# ML estimates (not first-principles results)

ML-r2SCAN with HSE06 band edges run on BaGeO9Si3 in P-6c2, substitutional Na impurity at the Ba site (Na(Ba)) (remark: further charges may be stable) finished: acceptor level (0/-) above E_v = 1.37 eV
ML-hybrid DFT (HSE06) run on Cu2S4SiZn in Pc, substitutional Cd impurity at the Si site (Cd(Si)) (remark: further charges may be stable) finished: acceptor level (0/-) above E_v = 0.35 eV
ML-hybrid DFT (HSE06) run on Ga3O14SbSi2Sr3 in P321, substitutional F impurity at the O site (F(O)) (remark: further charges may be stable) finished: acceptor level (0/-) above E_v = 4.34 eV
ML-hybrid DFT (HSE06) run on As4CdGa4S in R3m, substitutional Mg impurity at the Ga site (Mg(Ga)) (remark: further charges may be stable) finished: acceptor level (0/-) above E_v = 0.03 eV
ML-hybrid DFT (HSE06) run on Sb2S3 in P21/c, S vacancy (remark: further charges may be stable) finished: acceptor level (0/-) above E_v = 1.96 eV
ML-hybrid DFT (HSE06) run on BCa2FO3 in Pnma, F self-interstitial (F(i)) (remark: further charges may be stable) finished: acceptor level (0/-) above E_v = 1.07 eV
ML-DD-RSH-CAM run on Ce4PuS10 in I4/m, substitutional Ba impurity at the Ce site (Ba(Ce)) (remark: further charges may be stable) finished: acceptor level (0/-) above E_v = 0.33 eV
ML-r2SCAN with HSE06 band edges run on lisiguangite (BiCuPtS3), substitutional N impurity at the S site (N(S)) (remark: further charges may be stable) finished: acceptor level (0/-) above E_v = 0.04 eV
ML-DD-RSH-CAM run on AgAuO6Sr4 in Cmcm, Ag antisite on the Sr site (Ag(Sr)) (remark: further charges may be stable) finished: acceptor level (0/-) above E_v = 1.03 eV
ML-DD-RSH-CAM run on O3Y2 in Ia-3, substitutional Mg impurity at the Y site (Mg(Y)) (remark: further charges may be stable) finished: acceptor level (0/-) above E_v = 2.25 eV
ML-r2SCAN with HSE06 band edges run on Al4Ca6O15Y2 in C2, substitutional N impurity at the O site (N(O)) (remark: further charges may be stable) finished: acceptor level (0/-) above E_v = 2.29 eV
ML-r2SCAN with HSE06 band edges run on AlGeNSr2 in P21/c, substitutional Li impurity at the Sr site (Li(Sr)) (remark: further charges may be stable) finished: acceptor level (0/-) above E_v = 0.01 eV
ML-r2SCAN+rVV10 with HSE06 band edges run on Sb2S6O21 in P-1, Ge on Sb's site (remark: further charges may be stable) finished: acceptor level (0/-) above E_v = 2.25 eV
ML-r2SCAN with HSE06 band edges run on GdInO4Sr in Pca21, substitutional Li impurity at the Sr site (Li(Sr)) (remark: further charges may be stable) finished: acceptor level (0/-) above E_v = 0.93 eV
ML-r2SCAN with HSE06 band edges run on C4F9KO3S in P-1, F self-interstitial (F(i)) (remark: further charges may be stable) finished: acceptor level (0/-) above E_v = 3.11 eV
ML-r2SCAN with HSE06 band edges run on FeNbO4 in I41/a, O vacancy (V(O)) (remark: further charges may be stable) finished: acceptor level (0/-) above E_v = 3.16 eV